# Approximate values from a learned model for possibly hypothetical materials (not calculations)

Q: What does ML-r²SCAN+rVV10 give for Na2Zn5As4 in Cmcm?
A: The isotopically pure average lattice thermal conductivity at 300 K (r2SCAN, BTE) is 1.4 W/m-K.

Task: estimate the ML-DFT (r2SCAN) result for VS3 in P-1 (remark: without LO-TO splitting).
Answer: highest optical phonon frequency at Γ 567 1/cm

Q: What does ML-r²SCAN with hybrid band edges give for the B0.7Al0.3O1.09N0.27/monolayer MoTe2 interface (remark: a learned potential made the glass; this method failed a lab check)?
A: The electron barrier height is 2.3 eV.

Task: estimate the ML model of a dielectric-dependent hybrid with spin–orbit coupling result for β-Al1.5In0.25Ga0.25O3/β-Al0.25In0.25Ga1.5O3, pseudomorphic on β-Ga2O3(001) (remark: this method failed a lab check).
Answer: band offset VBM(β-Al1.5In0.25Ga0.25O3) − VBM(β-Al0.25In0.25Ga1.5O3) -0.3 eV

Q: What does ML-DFT (r2SCAN) give for Cu2MgSnSe4 in I-42m?
A: The ε_∞ (r2SCAN) is 10.

Q: What does ML-r²SCAN and r²SCAN+rVV10 give for BaPrCuS3 in Pnma?
A: The optical dielectric constant is 6.4.

Task: estimate the ML-r²SCAN+rVV10 result for Ni(001)/PbWO4(001) (scheelite type) (remark: this method failed a lab check).
Answer: ideal work of separation (W_sep) 1.2 J/m^2

Q: What does ML-r²SCAN+rVV10 give for Ca(111)/Ni2B(101) (CuAl2 type) (remark: this method failed a lab check)?
A: The ideal work of separation (W_sep) is 2.8 J/m^2.